Estimated by a model fitted to DFT

[surrogate HSE06] monoclinic HfO2 [P21/c], Zr_Hf-Na_i complex (remark: shallow levels aren't counted): (+1/0) level measured from the valence band maximum = 5.22 eV
[ML-HSE06] alpha-quartz SiO2 [P3221], nearest-neighbor pair of a K_i interstitial and a Se atom occupying an O site (remark: shallow levels aren't counted): transition level above valence band (+2/+1) = 0.65 eV